Estimated by a model fitted to DFT

At the ML-estimated HSE06 level, Ca on Zr's site next to S on O's site in monoclinic ZrO2 [P21/c] (remark: shallow levels aren't counted) shows a transition level (+6/+4) above E$_v$ of 0.44 eV.
According to ML-HSE06, Ti$_{\mathrm{i}}$–Cl$_{\mathrm{O}}$ in anatase (titanium dioxide) (remark: shallow levels aren't counted) has a transition level (+3/+1) above E$_v$ of 3.63 eV.
According to ML-estimated HSE06, K$_{\mathrm{i}}$–Ta$_{\mathrm{Hf}}$ in monoclinic hafnium oxide [P2$_1$/c] (remark: shallow levels aren't counted) has an acceptor level (0/-1) above E$_v$ of 5.65 eV.
According to ML-estimated HSE06, Ga$_{\mathrm{Si}}$–Ga$_{\mathrm{Si}}$ in sinoite (disilicon dinitride oxide) (remark: shallow levels aren't counted) has a double acceptor level (-1/-2) above E$_v$ of 1.97 eV.
At the ML-predicted HSE06 level, Mo$_{\mathrm{Ga}}$–K$_{\mathrm{Ga}}$ in monoclinic gallium oxide (remark: shallow levels aren't counted) shows a donor level (+1/0) above E$_v$ of 1.9 eV.
According to estimated HSE06, O$_{\mathrm{i}}$–Re$_{\mathrm{Ga}}$ in GaN (gallium nitride) (remark: shallow levels aren't counted) has a double donor level (+2/+1) above E$_v$ of 1.13 eV.
According to ML-HSE06, Be$_{\mathrm{i}}$–V$_{\mathrm{O}}$ in quartz (silica) [P3$_2$21] (remark: shallow levels aren't counted) has a transition level (+4/+2) above E$_v$ of 1 eV.
At the ML-predicted HSE06 level, Be$_{\mathrm{i}}$–Ge$_{\mathrm{Al}}$ in AlN (aluminum nitride) (remark: shallow levels aren't counted) shows a transition level (+1/-1) above E$_v$ of 4.6 eV.
At the ML-estimated HSE06 level, Co$_{\mathrm{i}}$–Mg$_{\mathrm{Sc}}$ in cubic scandium oxide (remark: shallow levels aren't counted) shows a donor level (+1/0) above E$_v$ of 3.21 eV.
At the ML-HSE06 level, Sr$_{\mathrm{W}}$–Ga$_{\mathrm{W}}$ in 2H-tungsten diselenide (remark: shallow levels aren't counted) shows an acceptor level (0/-1) above E$_v$ of 0.39 eV.
According to surrogate HSE06, a pair made of a vanadium interstitial defect and a Cl interstitial defect in tetragonal germanium dioxide (remark: shallow levels aren't counted) has a triple donor level (+3/+2) above E$_v$ of 1.85 eV.
At the surrogate HSE06 level, H$_{\mathrm{Si}}$–Be$_{\mathrm{Si}}$ in 3C-silicon carbide [F-43m] (remark: shallow levels aren't counted) shows a double acceptor level (-1/-2) above E$_v$ of 1.07 eV.
At the ML-estimated HSE06 level, Fe on Al's site next to Zr on Al's site in alpha-Al2O3 [R-3c] (remark: shallow levels aren't counted) shows a triple acceptor level (-2/-3) above E$_v$ of 7.88 eV.
At the ML-predicted HSE06 level, Si$_{\mathrm{In}}$–Cd$_{\mathrm{In}}$ in bixbyite indium oxide [Ia-3] (remark: shallow levels aren't counted) shows a double donor level (+2/+1) above E$_v$ of 0.3 eV.
According to estimated HSE06, Ca on Cu's site next to Ge on Cu's site in Cu2O [Pn-3m] (remark: shallow levels aren't counted) has a double donor level (+2/+1) above E$_v$ of 1.01 eV.
According to ML-estimated HSE06, C$_{\mathrm{i}}$–C$_{\mathrm{P}}$ in GaP (gallium phosphide) (remark: shallow levels aren't counted) has an acceptor level (0/-1) above E$_v$ of 1.15 eV.